Estimates for ideal, clean interfaces

Q: What does ML-predicted r²SCAN+rVV10 give for a film of monoclinic Nb₂Se(100) on cubic Ta(110)?
A: The W_sep is 3.44 J m-2.

Task: estimate the ML-predicted r²SCAN+rVV10 result for a film of cubic Cs₂GeF₆(111) on cubic C(110).
Answer: W_sep 0.33 J m-2

Q: What does ML-predicted r²SCAN+rVV10 give for a film of cubic Ir(111) on cubic Si(100) (remark: this method failed a lab check: work of separation)?
A: The W_sep is 3.95 J m-2.

Task: estimate the ML-predicted r²SCAN+rVV10 result for Pd(001) in contact with InTaO₄(010) (remark: this method failed a lab check: a work of adhesion's change between two substrates).
Answer: W_sep 1.45 J m-2

Task: estimate the ML-predicted r²SCAN+rVV10 result for Pt(111) in contact with TaN-terminated ε-TaN-type TaN(112̄1) (remark: this method has passed no lab check, and failed one on pairs that react).
Answer: W_sep 3.84 J m-2

Task: estimate the ML-predicted r²SCAN+rVV10 result for a film of hexagonal V₂AlC(0001) on orthorhombic TlI(001) (remark: this method failed a lab check: work of separation).
Answer: W_sep 1.46 J m-2

Q: What does ML-predicted r²SCAN+rVV10 give for a film of cubic LaPb₃(110) on cubic GaAs(110) (remark: this method failed a lab check: work of separation)?
A: The W_sep is 0.96 J m-2.

Q: What does ML-predicted r²SCAN+rVV10 give for Re(0001) in contact with Sc₂O₃(110) (remark: this method failed a lab check: a work of adhesion's change between two substrates)?
A: The W_sep is 1.52 J m-2.

Q: What does ML-predicted r²SCAN+rVV10 give for Pm-3m RuAl(100) on Fd-3m SrPd2(100)?
A: The W_sep is 2.95 J m-2.

Q: What does ML-predicted r²SCAN+rVV10 give for a film of rhombohedral ZnGeO₃(0001) on cubic NaF(100)?
A: The W_sep is 0.64 J m-2.

Task: estimate the ML-predicted r²SCAN+rVV10 result for a film of cubic RuAl(111) on orthorhombic Ni₂Si(101).
Answer: W_sep 4.66 J m-2

Task: estimate the ML-predicted r²SCAN+rVV10 result for a film of cubic NbC(100) on orthorhombic InBr(110) (remark: this method failed a lab check: work of separation).
Answer: W_sep 0.55 J m-2

Task: estimate the ML-predicted r²SCAN+rVV10 result for a film of orthorhombic PdSi(111) on cubic Au(111).
Answer: W_sep 2.32 J m-2

Task: estimate the ML-predicted r²SCAN+rVV10 result for Zn(0001) in contact with KMgF₃(110) (remark: this method failed a lab check: a work of adhesion's change between two substrates).
Answer: W_sep 0.36 J m-2

Task: estimate the ML-predicted r²SCAN+rVV10 result for a film of cubic LaNi₂(111) on tetragonal Ni₃P(110).
Answer: W_sep 2.7 J m-2

Q: What does ML-predicted r²SCAN+rVV10 give for a film of hexagonal Sr(101̄0) on hexagonal Dy(0001)?
A: The W_sep is 1.26 J m-2.

Q: What does ML-predicted r²SCAN+rVV10 give for Sr(111) in contact with CoSi₂(111) (remark: this method has passed no lab check, and failed one on pairs that react)?
A: The W_sep is 2.21 J m-2.

Q: What does ML-predicted r²SCAN+rVV10 give for a film of orthorhombic Mo₂C(010) on cubic Nb(111)?
A: The W_sep is 5.38 J m-2.

Q: What does ML-predicted r²SCAN+rVV10 give for a film of tetragonal FeNi(101) on orthorhombic TaNi₃(001)?
A: The W_sep is 4.82 J m-2.

Q: What does ML-predicted r²SCAN+rVV10 give for a film of tetragonal WSi₂(001) on cubic Pd(111)?
A: The W_sep is 4.9 J m-2.

Task: estimate the ML-predicted r²SCAN+rVV10 result for P63mc CdSe(11-20) on P6/mmm Li3N(10-10).
Answer: W_sep 0.65 J m-2

Task: estimate the ML-predicted r²SCAN+rVV10 result for R-3m Cs2O(0001) on F-43m BN(110).
Answer: W_sep 0.65 J m-2

Task: estimate the ML-predicted r²SCAN+rVV10 result for Pt(111) in contact with Ta₂B(101) (remark: this method has passed no lab check, and failed one on pairs that react).
Answer: W_sep 5.4 J m-2

Q: What does ML-predicted r²SCAN+rVV10 give for Fd-3m YNi2(110) on Pna21 BeSiN2(010) (remark: this method failed a lab check: work of separation)?
A: The W_sep is 2.74 J m-2.